Values estimated by a neural network for known or invented materials (not simulated directly).

F$_5$NiZn [P2$_1$/c]
functional: ML-r²SCAN+U
distance to the next valence band of its spin: 0.00 eV

Bi$_4$MgO$_{14}$V$_3$ [P2$_1$/c]
functional: ML-r²SCAN+U
distance to the next valence band of its spin: 0.00 eV

Al$_6$BiCr$_2$O$_{25}$Zr$_8$ [P1]
functional: ML-r²SCAN+U
distance to the next valence band of its spin: 0.65 eV

Ba$_2$Bi$_2$F$_{14}$FeZn [C2/c]
functional: ML-r2SCAN meta-GGA
distance to the next valence band of its spin: 0.01 eV

Br$_5$Cl$_3$F$_5$Gd$_5$I$_2$ [Pnma]
functional: ML-r²SCAN+rVV10
distance to the next valence band of its spin: 0.00 eV

Na$_3$NpS$_6$Sr$_2$ [C2/m]
functional: ML-r²SCAN+rVV10
distance to the next valence band of its spin: 0.21 eV

SrCaMnTiO6 [P21]
functional: ML-r²SCAN+U
distance to the next valence band of its spin: 0.00 eV

Ca$_3$MnO$_6$Zn [P2]
functional: ML-r²SCAN+U
distance to the next valence band of its spin: 0.00 eV

C$_{22}$H$_{34}$CoN$_6$S$_{12}$ [P-1]
functional: ML-r²SCAN+rVV10
distance to the next valence band of its spin: 0.16 eV

triuranium octaoxide [Cmmm]
functional: ML-r²SCAN+U
distance to the next valence band of its spin: 0.01 eV

InIrO$_6$Sb [P4$_2$nm]
functional: ML-r2SCAN meta-GGA
distance to the next valence band of its spin: 0.01 eV

AgCo$_2$F$_8$In [I422]
functional: ML-r2SCAN meta-GGA
distance to the next valence band of its spin: 0.01 eV

In3MnO6 [R-3]
functional: ML-r²SCAN+U
distance to the next valence band of its spin: 0.10 eV

Cs$_2$FePo$_2$ [Ibam]
functional: ML-r²SCAN+rVV10
distance to the next valence band of its spin: 0.00 eV

Ca$_{12}$Mn$_4$O$_{28}$Os$_3$Ti [C2/c]
functional: ML-r²SCAN+U
distance to the next valence band of its spin: 0.01 eV

BaNa$_2$O$_7$U$_2$ [C2/c]
functional: ML-r²SCAN+U
distance to the next valence band of its spin: 0.01 eV

AsCrS$_3$ [P1]
functional: ML-r²SCAN+rVV10
distance to the next valence band of its spin: 0.19 eV

Ga$_{18}$Ni$_8$PtS$_{36}$ [C2/m]
functional: ML-r²SCAN+rVV10
distance to the next valence band of its spin: 0.04 eV

Cu$_3$Li$_5$O$_{10}$Sn$_2$ [P-1]
functional: ML-r²SCAN+U
distance to the next valence band of its spin: 0.04 eV

Ca$_3$N$_6$PuTh$_2$ [C2/m]
functional: ML-r2SCAN meta-GGA
distance to the next valence band of its spin: 0.04 eV

CaMn$_3$O$_{16}$V$_4$ [P-31c]
functional: ML-r²SCAN+U
distance to the next valence band of its spin: 0.05 eV

MgNi7B16O32 [C2]
functional: ML-r²SCAN+U
distance to the next valence band of its spin: 0.01 eV

Cl$_4$NaSeU [P1]
functional: ML-r²SCAN+U
distance to the next valence band of its spin: 0.06 eV

Ag$_2$Br$_{11}$CrNb$_2$Se [P3m1]
functional: ML-r²SCAN+rVV10
distance to the next valence band of its spin: 0.02 eV